Approximate values from a learned model for possibly hypothetical materials

When triclinic SrLa3Sc2Al3 (space group #2) is calculated with ML-r²SCAN, the reflectivity for light of wavelength 650 nm is 58.0 %.

We ran ML-r²SCAN on orthorhombic Zn2SnHfN4 (space group #31) and found that its energy harvesting figure of merit in the optimum orientation is 5.64 GPa.